According to ML-r2SCAN meta-GGA, a (11-20)-oriented surface of Sn6Cu5Sb2 (R-3m) has a surface energy of 0.6 J/m2.
According to ML-r²SCAN+U, a (100)-oriented surface of Fe6InAlLi8O16 (Pc) has a surface energy of 1.1 J/m2.
According to ML-r2SCAN meta-GGA, a (001)-oriented surface of rock-salt TbS has a surface energy of 0.8 J/m2.
At the ML-r2SCAN meta-GGA level, a (211)-oriented surface of Be16Zn15MgTe32 (I-4m2) shows a surface energy of 0.5 J/m2.